Surrogate-model predictions

[surrogate r2SCAN] 4H-SiC, Li substituting Si and migrating via a Si vacancy carrying total charge +1: energy barrier for diffusion (excluding formation) = 4.11 eV
[estimated HSE06] C, S_int in the +1 charge state, diamond-cubic: migration barrier = 3.4 eV
[estimated r2SCAN] zircon, ZrSiO4, S_O bound to a nearest-neighbour O vacancy in the +2 charge state: migration barrier = 2.34 eV
[ML-predicted HSE06] YF3, N interstitial [+1], orthorhombic: migration barrier = 1.04 eV
[ML-predicted r2SCAN] zinc-blende GaSb, Ru(i) in charge state +1: migration barrier = 0.67 eV
[estimated r2SCAN] Al2O3, Se_O with a neighbouring V_O in the +2 charge state, corundum: diffusion barrier = 2.73 eV
[ML-predicted r2SCAN] AlN, 0 state of interstitial Hf atoms, wurtzite: long-range migration barrier = 2.01 eV
[ML-estimated r2SCAN] quartz-type GeO2, Co_int in charge state 0: migration enthalpy = 0.35 eV
[ML-predicted HSE06] MoS2 (P63/mmc), interstitial Cl carrying total charge -1, bulk 2H: kinetic barrier to long-range diffusion = 0.95 eV
[ML-r2SCAN] TiN, B_Ti–V_Ti pair, rock-salt: diffusion barrier = 2.96 eV
[surrogate r2SCAN] Sc2O3, S substituting O and migrating via a O vacancy in the +2 charge state, bixbyite: migration energy = 1.8 eV
[ML-predicted HSE06] InGaAs2 (P-4m2), diffusing Mo interstitials [+1], ordered zinc-blende: diffusion barrier = 0.77 eV
[surrogate HSE06] CaF2 (Fm-3m), Y migration by the interstitial mechanism, fluorite-type, charge +1: migration barrier = 1.79 eV
[surrogate r2SCAN] GaAs (F-43m), C_As–V_As complex in the +2 charge state, zinc-blende: long-range migration barrier = 2.27 eV
[ML-HSE06] Si2N2O, Bi interstitial in the +1 charge state, orthorhombic: migration barrier = 0.86 eV
[ML-predicted HSE06] β-Si3N4, interstitially diffusing Be in charge state 0: migration barrier = 0.6 eV
[ML-HSE06] SnO (P4/nmm), antimony migration by the interstitial mechanism, tetragonal, charge +3: long-range migration barrier = 1.18 eV
[ML-r2SCAN] zinc-blende GaP, mobile interstitial Ge carrying total charge +2: hopping barrier for long-range diffusion = 1.27 eV
[surrogate r2SCAN] InP, Al_In + V_In complex carrying total charge -3, zinc-blende: activation energy for migration = 2.26 eV
[surrogate HSE06] SnO2 (P42/mnm), vanadium migration by the interstitial mechanism, rutile, charge +2: migration barrier = 1.17 eV
[ML-estimated HSE06] ZrO2 (P21/c), interstitial cobalt diffusion, monoclinic, charge +1: diffusion barrier = 2.81 eV
[ML-estimated r2SCAN] MgO, +2 state of Co on interstitial sites, rock-salt: hopping barrier for long-range diffusion = 0.59 eV
[surrogate r2SCAN] rhombohedral YOF, Sb in interstitial configuration carrying total charge +1: migration barrier = 1.5 eV
[ML-HSE06] Ga2O3, C_Ga + V_Ga complex in charge state -2, β-phase: long-range migration barrier = 3.01 eV